Estimates for ideal, clean interfaces

We ran ML-predicted r2SCAN+rVV10 on Fm-3m HoN(100) on Fd-3m C(110) and found that its W_sep is 1.82 J/m^2.

We ran ML-predicted r2SCAN+rVV10 on AlB2-type YbSi₂(101̄1) on an orthorhombic TlF(100) substrate (remark: this method failed a lab check: work of separation) and found that its W_sep is 0.41 J/m^2.

When AlB2-type YbSi₂(101̄1) on a tetragonal VNi₃(101) substrate is calculated with ML-predicted r2SCAN+rVV10, the W_sep is 3.84 J/m^2.

When CsCl-type TiRe(100) on a hexagonal Pd₂Ge(101̄0) substrate is calculated with ML-predicted r2SCAN+rVV10, the W_sep is 4.2 J/m^2.

When rhombohedral Bi(0001) on a tetragonal Nb₂₁S₈(110) substrate is calculated with ML-predicted r2SCAN+rVV10, the W_sep is 2.34 J/m^2.

When tetragonal HfH₂(101) on an orthorhombic Mo₂C(010) substrate is calculated with ML-predicted r2SCAN+rVV10, the W_sep is 3.52 J/m^2.

We ran ML-predicted r2SCAN+rVV10 on cubic antiperovskite Na₃OCl(110) on a stannite-type Cu₂CdSnTe₄(101) substrate and found that its W_sep is 0.79 J/m^2.

When cubic LaRh₂(100) on a tetragonal TaP(001) substrate is calculated with ML-predicted r2SCAN+rVV10, the W_sep is 4.01 J/m^2.

When rhombohedral HgIn(112̄0) on a δ-TaNi₃(010) substrate is calculated with ML-predicted r2SCAN+rVV10, the W_sep is 3.25 J/m^2.

When R-3c NaNO3(0001) on R-3c TeO3(0001) is calculated with ML-predicted r2SCAN+rVV10, the W_sep is 0.61 J/m^2.

When tetragonal Ir₃Si(110) on an orthorhombic PtGe(001) substrate is calculated with ML-predicted r2SCAN+rVV10, the W_sep is 3.64 J/m^2.

We ran ML-predicted r2SCAN+rVV10 on Pm-3m PrB6(111) on P21/c MoO2(100) and found that its W_sep is 1.83 J/m^2.